Q: What does ML-r2SCAN give for the intermetallic ZnMo3(121) surface in Immm?
A: The surface energy γ is 2.70 J/m^2.

Q: What does ML-r2SCAN+rVV10 give for 1L MoSe2/MoSi2(110)?
A: The unrelaxed work of adhesion is 0.78 J/m^2.

Q: What does ML-RPBE give for the (11-21) surface of V3GaSi2 (vanadium gallium silicide) in P6/mmm?
A: The RPBE E_ad(CO) is -1.80 eV.

Task: estimate the ML-r2SCAN+rVV10 result for LaN(100) (Fm-3m) covered by Al(110) (Fm-3m) (remark: this method failed a lab check).
Answer: W_sep 1.70 J/m^2

Q: What does ML-r2SCAN+rVV10 give for the (10-1) surface of Ac2CaZrTe6 (actinium calcium zirconium telluride) in P2_1/c?
A: The ionization energy is 4.95 eV.

Task: estimate the ML-HSE06 on a learned potential's paths result for Y migration by the interstitial mechanism in YAlN2 in Pna21 (charge: 2, path: the easiest).
Answer: migration energy 1.06 eV

Q: What does ML-r2SCAN+U give for Cu2TiO4 (copper titanium oxide) in P2/m?
A: The average electron effective mass is 2.04 m0.

Q: What does ML-r2SCAN give for Ba6Sr9LaTi2Si16 in P21/m?
A: The estimated band gap E_g is 0.00 eV.